Estimated by a model fitted to DFT

wurtzite beryllium oxide (#186), Ga-on-Be substitution neighboring a Co interstitial defect by ML-predicted hybrid DFT (HSE06) (remark: shallow levels aren't counted) → (3+/4+) charge transition level above the VBM 0.29 eV